Rough figures, taken from calculations and perturbed at random

{"formula": "beta-Si₃N₄", "case": "vacancy on the Si sublattice", "xc": "approximate HSE06 hybrid DFT", "remark": "v_Si can rearrange into a lower defect", "acceptor ionization energy (0/-1) [eV]": 1.91}
{"formula": "monoclinic HfO₂", "case": "F–Y complex (F_O–Y_Hf)", "xc": "approximate HSE06 hybrid DFT", "(+1/0) charge transition level above the VBM [eV]": 0.46}
{"formula": "N2 O1 Si2", "sg": "Cmc2₁", "case": "vacancy–H complex (V_O–Hᵢ)", "xc": "approximate HSE06 hybrid DFT", "(-1/-2) charge transition level above the VBM [eV]": 6.87}